Estimates for ideal, clean interfaces

crystal & functional & W_sep [J m⁻²] \\
\hline
Ti2C(100) on a TaIr3(100) substrate & surrogate r2SCAN+rVV10 & 4.83 \\